cubic Ta(110) on top of rhombohedral KBiS2(10-14)
functional: ML-r²SCAN+rVV10 with HSE06 band edges
remark: this method failed a lab check
Schottky barrier Φn: -0.19 eV

hexagonal PtSb(10-10) on top of monoclinic Cu2GeS3(010)
functional: ML-r²SCAN+rVV10 with HSE06 band edges
remark: this method failed a lab check
Schottky barrier Φn: 0.61 eV

orthorhombic TiB(101) on top of tetragonal ZnF2(110), coincidence cell 3
functional: ML-r²SCAN+rVV10 with HSE06 band edges
remark: this method failed a lab check
Schottky barrier Φn: 0.87 eV

cubic Pt(100) on top of monoclinic Cu2SiSe3(010)
functional: ML-r²SCAN+rVV10 with HSE06 band edges
remark: this method failed a lab check
Schottky barrier Φn: 0.61 eV

hexagonal Pt2B(0001) on top of cubic CaO(100)
functional: ML-r²SCAN+rVV10 with HSE06 band edges
remark: this method failed a lab check
Schottky barrier Φn: 2.69 eV

P63/mmc MnSb(10-10) on I41/a CaWO4(001)
functional: ML-r²SCAN+rVV10 with HSE06 band edges
remark: this method failed a lab check
Schottky barrier Φn: 1.31 eV

cubic ScPd3(100) on top of monoclinic Y2GeO5(10-1)
functional: ML-r²SCAN+rVV10 with HSE06 band edges
remark: this method failed a lab check
Schottky barrier Φn: 1.49 eV

hexagonal Ti2AlC(0001) on top of cubic ZrO2(111)
functional: ML-r²SCAN+rVV10 with HSE06 band edges
remark: this method failed a lab check
Schottky barrier Φn: 0.71 eV

monoclinic Nb6C5(11-1) on top of tetragonal AlGaAs2(001) [zincblende (100)]
functional: ML-r²SCAN+rVV10 with HSE06 band edges
remark: this method failed a lab check
Schottky barrier Φn: 0.90 eV

cubic NdS(100) on top of cubic ScN(100)
functional: ML-r²SCAN+rVV10 with HSE06 band edges
remark: this method failed a lab check; 4f levels left out
Schottky barrier Φn: -0.11 eV

orthorhombic Y3Ge5(011) on top of tetragonal SnF4(001)
functional: ML-r²SCAN+rVV10 with HSE06 band edges
remark: this method failed a lab check
Schottky barrier Φn: 0.03 eV

rhombohedral PtCoO2(01-12) on top of cubic NaI(110)
functional: ML-r²SCAN+rVV10 with HSE06 band edges
remark: this method failed a lab check
Schottky barrier Φn: 2.56 eV

tetragonal BaNb4O6(001) on top of tetragonal Ba2PbO4(001)
functional: ML-r²SCAN+rVV10 with HSE06 band edges
remark: this method failed a lab check
Schottky barrier Φn: -0.24 eV

cubic SrHg(100) on top of tetragonal SnO2(110)
functional: ML-r²SCAN+rVV10 with HSE06 band edges
remark: this method failed a lab check
Schottky barrier Φn: -0.59 eV

orthorhombic Pt3Ge2(100) on top of hexagonal CdSe(11-20)
functional: ML-r²SCAN+rVV10 with HSE06 band edges
remark: this method failed a lab check
Schottky barrier Φn: 0.22 eV

Fm-3m Al(111) on F-43m Li2AgSb(110)
functional: ML-r²SCAN+rVV10 with HSE06 band edges
remark: this method failed a lab check
Schottky barrier Φn: 0.79 eV

P42/mnm RuO2(110) on I41/a HfGeO4(001)
functional: ML-r²SCAN+rVV10 with HSE06 band edges
remark: this method failed a lab check
Schottky barrier Φn: 3.50 eV

P63/mmc La(0001) on Fm-3m RbCl(100)
functional: ML-r²SCAN+rVV10 with HSE06 band edges
remark: this method failed a lab check
Schottky barrier Φn: 0.78 eV

cubic Ac(111) on top of tetragonal BaSrTi2O6(100) [perovskite (110)]
functional: ML-r²SCAN+rVV10 with HSE06 band edges
remark: this method failed a lab check
Schottky barrier Φn: 0.07 eV

orthorhombic Ga(111) on top of monoclinic ZrSe3(001)
functional: ML-r²SCAN+rVV10 with HSE06 band edges
remark: this method failed a lab check
Schottky barrier Φn: 0.26 eV

P-6m2 TaN(10-11) on Pnma Ca2Si(001)
functional: ML-r²SCAN+rVV10 with HSE06 band edges
remark: this method failed a lab check
Schottky barrier Φn: 0.43 eV

hexagonal MoP(10-10) on top of tetragonal AgTaF6(110)
functional: ML-r²SCAN+rVV10 with HSE06 band edges
remark: this method failed a lab check
Schottky barrier Φn: 3.01 eV

Fm-3m TiN(100) on P42/ncm AuBr(001)
functional: ML-r²SCAN+rVV10 with HSE06 band edges
remark: this method failed a lab check
Schottky barrier Φn: 0.62 eV

orthorhombic Nb3B4(001) on top of cubic RuSi(100)
functional: ML-r²SCAN+rVV10 with HSE06 band edges
remark: this method failed a lab check
Schottky barrier Φn: 0.41 eV